crystal	symmetry	method	resistivity times mean free path along best axis [×10⁻¹⁶ Ω m²]
SrRhAl2	Cmcm	ML-r²SCAN	12.4
Pb12Si17P3	P1	ML-r²SCAN	58.1